# A fitted model's guesses for real and hypothetical materials

ML-r2SCAN gives Sc2Al (space group Pnma) a bare plasma frequency ωpl of 2.3 eV.
ML-r2SCAN predicts that strontium metaphosphate (SrP2O6) (space group C2/c) has a direction-averaged phonon thermal conductivity of the isotopically pure crystal at 300 K from the Boltzmann transport equation with r2SCAN of 2.1 W m-1 K-1.